Machine-learning estimates, not calculations

ceria (CeO2), Te_O–Si_O center / estimated HSE06 / binding energy of the complex (energy released on pairing) for Fermi level in the middle of the gap 1.34 eV
ordered ferroelectric Hf0.5Zr0.5O2 [Pc], Mn hopping between interstitial positions, q=+1 / ML-estimated r2SCAN / migration barrier 2.09 eV
AlN (aluminum nitride), Ti_Al–As_Al center / ML-predicted HSE06 / binding energy of the complex (energy released on pairing) for (As_Al–Ti_Al)^•• from As_Al^• + Ti_Al^• -0.22 eV
zircon-type ZrSiO4, W_Si–Ta_Si center / surrogate HSE06 (remark: shallow levels aren't counted) / (+/0) CTL above the VBM 5.04 eV
β-Si3N4 [P63/m], Sb hopping between interstitial positions, q=-1 / surrogate r2SCAN / migration barrier 0.29 eV
SiO2 [P3221], Zn migration by the interstitial mechanism, α-quartz, charge +1 / ML-predicted HSE06 / migration barrier 0.05 eV
HfO2 [Pca21], S on O's site next to W on Hf's site / ML-predicted HSE06 / binding energy of the complex (energy released on pairing) for (S_O–W_Hf)′′ from S_O^× + W_Hf′′ 1.2 eV
zinc-blende AlAs [F-43m], La on Al's site next to interstitial vanadium (V, which isn't a vacancy) / estimated HSE06 / binding energy of the complex (energy released on pairing) for (La_Al–vanadium_i)^•• from La_Al^× + vanadium_i^•• 0.27 eV
InGaZnO4 (indium gallium zinc oxide) [P2/m], W_Zn–Li_Zn center, modeled as an ordered alloy / ML-predicted HSE06 (remark: shallow levels aren't counted) / (2+/+) CTL above the VBM 2.48 eV
theta-Al2O3 [C2/m], Cu_i–Cu_i center / surrogate HSE06 (remark: shallow levels aren't counted) / (2+/0) CTL above the VBM 5.1 eV
cubic Sc2O3 [Ia-3], Zn_Sc–Sr_Sc center / surrogate HSE06 / binding energy of the complex (energy released on pairing) for (Sr_Sc–Zn_Sc)′′ from Sr_Sc′ + Zn_Sc′ 0.07 eV
zinc-blende ZnS [F-43m], Hf hopping between interstitial positions, q=+2 / ML-estimated r2SCAN / migration barrier 1.29 eV
zinc-blende BN [F-43m], Cr hopping between interstitial positions, q=+2 / ML-r2SCAN / migration barrier 2.56 eV
ordered zinc-blende Si0.5Ge0.5 [F-43m], vanadium hopping between interstitial positions, q=0 / estimated r2SCAN / migration barrier 1.32 eV
Si, Li_i–F_i center / estimated HSE06 / binding energy of the complex (energy released on pairing) for neutral pair from neutral constituents 1.57 eV
4H-SiC, Fe_i–F_i center / estimated HSE06 / binding energy of the complex (energy released on pairing) for (F_i–Fe_i)^× from F_i′ + Fe_i^• 0.97 eV
YF3 [Pnma], Cu migration by the interstitial mechanism, orthorhombic, charge 0 / ML-estimated r2SCAN / migration barrier 0.72 eV
wurtzite ZnO [P63mc], N on O's site next to Sr on Zn's site / estimated HSE06 (remark: shallow levels aren't counted) / (3+/0) CTL above the VBM 0.56 eV
zinc-blende GaP [F-43m], Si on Ga's site next to interstitial Cl / ML-predicted HSE06 / binding energy of the complex (energy released on pairing) for Fermi level at the valence band maximum -0.17 eV
bixbyite In2O3 [Ia-3], Li on In's site next to interstitial O / ML-HSE06 / binding energy of the complex (energy released on pairing) for Fermi level at the conduction band minimum 0.38 eV
GaN (gallium nitride), Co_i–Mg_Ga center / ML-predicted HSE06 / binding energy of the complex (energy released on pairing) for (Mg_Ga–Co_i)^•• from Mg_Ga^× + Co_i^•• 1.65 eV
monoclinic ZrO2 [P21/c], Cu_i–Ga_Zr center / ML-predicted HSE06 / binding energy of the complex (energy released on pairing) for Fermi level at the conduction band minimum 0.58 eV
zinc-blende InP [F-43m], Cd on In's site next to Ga on P's site / estimated HSE06 (remark: shallow levels aren't counted) / (3+/+) CTL above the VBM 0.41 eV
2H-WS2, Nb_W–Al_W center / surrogate HSE06 (remark: shallow levels aren't counted) / (2−/3−) CTL above the VBM 1.01 eV
hexagonal La2O3, Mg_La–Al_La center / estimated HSE06 / binding energy of the complex (energy released on pairing) for neutral pair from neutral constituents 0.26 eV
C [Fd-3m], Sn on C's site next to vanadium (V, which isn't a vacancy) on C's site / surrogate HSE06 / binding energy of the complex (energy released on pairing) for (Sn_C–vanadium_C)′ from Sn_C^× + vanadium_C′ 0.11 eV
Ge, Cu_i–Zn_Ge center / estimated HSE06 / binding energy of the complex (energy released on pairing) for neutral pair from neutral constituents 1.52 eV
C-type Y2O3, W_Y–In_Y center / estimated HSE06 / binding energy of the complex (energy released on pairing) for neutral pair from neutral constituents 0.2 eV
monoclinic Ga2O3, K_i–K_Ga center / estimated HSE06 / binding energy of the complex (energy released on pairing) for Fermi level at the conduction band minimum 1.24 eV
CuAu-I ordered InGaAs2 [P-4m2], Ca on In's site next to Li on Ga's site, an ordered alloy / surrogate HSE06 / binding energy of the complex (energy released on pairing) for (Ca_In–Li_Ga)′ from Ca_In′ + Li_Ga^× 0.16 eV